Estimates for ideal, clean interfaces

| Crystal | Theory | Remark | Work of separation W_sep [J m⁻²] |
|---|---|---|---|
| Fm-3m Ni(111) on R-3 MgPSe3(0001) | surrogate r2SCAN+rVV10 | this method failed a lab check: work of separation | 1.42 |
| HfRu(110) (Pm-3m)/Pd(100) (Fm-3m) junction | surrogate r2SCAN+rVV10 | - | 5.16 |
| Im-3m Nb(110) on R-3m CsICl2(01-12) | surrogate r2SCAN+rVV10 | this method failed a lab check: work of separation | 2.64 |
| R-3m B6O(10-11) on Fm-3m CaSe(100) | surrogate r2SCAN+rVV10 | - | 1.5 |
| Cmcm Pd3Te2(010) on Ibam SiS2(010) | surrogate r2SCAN+rVV10 | this method failed a lab check: work of separation | 0.48 |
| ZrSi(010) (Cmcm)/XeF3(11-1) (P2_1/c) junction | surrogate r2SCAN+rVV10 | this method failed a lab check: work of separation | 4.39 |
| CsPbCl3(100) (Pm-3m)/CuAlO2(01-12) (R-3m) junction | surrogate r2SCAN+rVV10 | - | 0.62 |
| Fd-3m SrPd2(100) on Fm-3m Fe3Al(100) | surrogate r2SCAN+rVV10 | - | 3.15 |
| CoSi(110) (P2_13)/CsF(100) (Fm-3m) junction | surrogate r2SCAN+rVV10 | this method failed a lab check: work of separation | 0.61 |
| Al-terminated Ti2AlN(0001)–Li(110) interface | surrogate r2SCAN+rVV10 | this method has passed no lab check, and failed one on pairs that react | 1.82 |
| MoSi2(101) (I4/mmm)/NaScO2(0001) (R-3m) junction | surrogate r2SCAN+rVV10 | this method failed a lab check: work of separation | 0.68 |
| R-3m CdCl2(0001) on R-3c InF3(0001) | surrogate r2SCAN+rVV10 | - | 0.1 |
| CuAu3(100) (Pm-3m)/ZrTe2(0001) (P-3m1) junction | surrogate r2SCAN+rVV10 | - | 1.05 |
| C2/c LuNbO4(110) on Pmn21 Ag3PS4(100) | surrogate r2SCAN+rVV10 | - | 0.66 |
| FePt(001) (P4/mmm)/PdTe(10-10) (P6_3/mmc) junction | surrogate r2SCAN+rVV10 | - | 2.34 |
| KSnAs(10-10) (P6_3mc)/LaOBr(001) (P4/nmm) junction | surrogate r2SCAN+rVV10 | - | 0.33 |
| Ti2AlC(0001) (P6_3/mmc)/PtSn(10-10) (P6_3/mmc) junction | surrogate r2SCAN+rVV10 | - | 3.31 |
| ZnAl2S4(110) (Fd-3m)/AgAlTe2(101) (I-42d) junction | surrogate r2SCAN+rVV10 | - | 0.5 |
| HfSi(210) (Pnma)/MgTe2(100) (Pa-3) junction | surrogate r2SCAN+rVV10 | this method failed a lab check: work of separation | 1.09 |
| Ir3Ge7(110) (Im-3m)/AlInAs2(100) (P-4m2) [zincblende (110)] junction | surrogate r2SCAN+rVV10 | this method failed a lab check: work of separation | 1.8 |
| HoTl(110) (Pm-3m)/Rb2ZnCl4(010) (Pnma) junction | surrogate r2SCAN+rVV10 | this method failed a lab check: work of separation | 0.57 |
| Fm-3m ScSb(100) on Fd-3m HfMo2(110) | surrogate r2SCAN+rVV10 | - | 2.51 |
| P-3m1 TiSe2(0001) on P-3m1 Hf2N2S(0001) | surrogate r2SCAN+rVV10 | this method failed a lab check: work of separation | 0.74 |
| P6/mmm MgB2(10-11) on Fm-3m PbSe(110) | surrogate r2SCAN+rVV10 | this method failed a lab check: work of separation | 1.32 |
| FePt(001) (P4/mmm)/Tm(10-11) (P6_3/mmc) junction | surrogate r2SCAN+rVV10 | - | 4.19 |
| CuS(0001) (P6_3/mmc)/LaZn5(0001) (P6/mmm) junction | surrogate r2SCAN+rVV10 | - | 2.28 |
| Co(0001) on LaGaO3(120) (orthorhombic perovskite structure) | surrogate r2SCAN+rVV10 | this method failed a lab check: a work of adhesion's change between two substrates | 1.4 |
| Fm-3m ScB12(110) on R-3m B6P(10-11) | surrogate r2SCAN+rVV10 | this method failed a lab check: work of separation | 4.34 |
| Cu2O(111) (Pn-3m)/GeSe(100) (Pnma) junction | surrogate r2SCAN+rVV10 | - | 0.84 |
| Be(10-10) (P6_3/mmc)/Li2CN2(101) (I4/mmm) junction | surrogate r2SCAN+rVV10 | this method failed a lab check: work of separation | 0.74 |
| TiSi2(010) (Fddd)/TaAs(103) (I4_1md) junction | surrogate r2SCAN+rVV10 | - | 2.08 |
| V3S(101) (I-42m)/Cd(0001) (P6_3/mmc) junction | surrogate r2SCAN+rVV10 | - | 1.85 |